Estimates, from a fitted model

Table. ML-estimated band gap [eV].
AgInS1.5Se0.5 | 1.8
Cd7Cl5FeS6 | 2.3
SmGaW2O9 | 3.8
GeB1.96In0.04S3 | 2.3
Zn0.3Mn0.7Ga2Se4 | 2.5
SiW3O8 | 1.6
InGaTe2Se | 1.3
Ca3Ta2ZnO9 (P-3m1) | 4.6
Sb0.1Bi0.9OsSe | 0.32
Pb0.52Mn2.48O4 | 1.3
La0.92Pr0.08AsO4 | 5.5
monoclinic Cu(BrO3)2 (P2_1) | 2.8
Pr3Bi0.05Ir0.95O7 | 0.46
Zn0.4S0.7Ga0.3P0.6 | 1.9
CdCu2(PS3)2 | 2.4
Y0.608Sc0.032In0.13Ga0.23N | 2.6
Rb2HC3N3O3 | 5.6
ZrNbN3 | 1.6
Eu2HgS4 | 1.8
cubic CsHf1.75W0.25O6 (Fd-3m) | 3.9
SrGd6OsI12 | 0.70
Rb0.9Cs0.1YbS2 | 2.8
CsCeTe2 | 2.2
Ba3Na2P4S14 | 3.4